CaZrTe2IrO11 [Amm2] by ML-DFT-r2SCAN (remark: without LO-TO splitting) -> highest zone-center phonon 801 cm-1
C10H9BrCuNS [P-1] by ML-DFT-r2SCAN (remark: without LO-TO splitting) -> highest zone-center phonon 3139 cm-1
actinium oxide (Ac2O3) [P-3m1] by ML-DFT-r2SCAN (remark: without LO-TO splitting) -> highest zone-center phonon 411 cm-1
ordered KHoTe0.5S1.5 [P-42_1m] by ML-r²SCAN+rVV10 (remark: without LO-TO splitting) -> highest zone-center phonon 293 cm-1
YAgSeS [P2_1] by ML-DFT-r2SCAN (remark: without LO-TO splitting) -> highest zone-center phonon 286 cm-1
Cs2Li2IrO4 [P-1] by ML-DFT-r2SCAN (remark: without LO-TO splitting) -> highest zone-center phonon 735 cm-1
ScAlMo2O8 [P-3m1] by ML-r²SCAN+U (remark: without LO-TO splitting) -> highest zone-center phonon 951 cm-1
ZnAlPSe [R3m] by ML-r²SCAN+rVV10 (remark: without LO-TO splitting) -> highest zone-center phonon 433 cm-1
CsAuSiS3 [R3m] by ML-HSEsol (remark: without LO-TO splitting) -> highest zone-center phonon 609 cm-1
MgHfTeO6 [R3] by ML-DFT-r2SCAN (remark: without LO-TO splitting) -> highest zone-center phonon 785 cm-1
Sc6SnMo3O3 [Cmmm] by ML-DFT-r2SCAN (remark: without LO-TO splitting) -> highest zone-center phonon 478 cm-1
MgGaPuO6 [P312] by ML-r²SCAN+U (remark: without LO-TO splitting) -> highest zone-center phonon 730 cm-1
Zr2Sc17Fe9W2 [P31m] by ML-DFT-r2SCAN (remark: without LO-TO splitting) -> highest zone-center phonon 290 cm-1
K3Y2BiS6 [C2/m] by ML-r²SCAN+rVV10 (remark: without LO-TO splitting) -> highest zone-center phonon 284 cm-1
BaHf7IrO16 [Pnn2] by ML-DFT-r2SCAN (remark: without LO-TO splitting) -> highest zone-center phonon 798 cm-1
Al3V3Cl13O4F13 [P-1] by ML-r²SCAN+U (remark: without LO-TO splitting) -> highest zone-center phonon 1358 cm-1
ZnHfTa2O8 [P-42_1m] by ML-DFT-HSE06 (remark: without LO-TO splitting) -> highest zone-center phonon 881 cm-1
La4ZrN5 [I4/mmm] by ML-DFT-r2SCAN (remark: without LO-TO splitting) -> highest zone-center phonon 498 cm-1
YGa6B3Sb2 [R3m] by ML-DFT-r2SCAN (remark: without LO-TO splitting) -> highest zone-center phonon 636 cm-1
FeInO3 [Pnma] by ML-DFT-r2SCAN (remark: without LO-TO splitting) -> highest zone-center phonon 656 cm-1
ordered K0.5Na0.5CrO2 [R32] by ML-DFT-r2SCAN (remark: without LO-TO splitting) -> highest zone-center phonon 611 cm-1
MnCrVO6 [P-42_1m] by ML-r²SCAN+U (remark: without LO-TO splitting) -> highest zone-center phonon 801 cm-1
Sr5Ge2N6 [C2/c] by ML-DFT-r2SCAN (remark: without LO-TO splitting) -> highest zone-center phonon 723 cm-1
Sr3ZrTi2O9 [P2_1/m] by ML-r²SCAN0 (remark: without LO-TO splitting) -> highest zone-center phonon 875 cm-1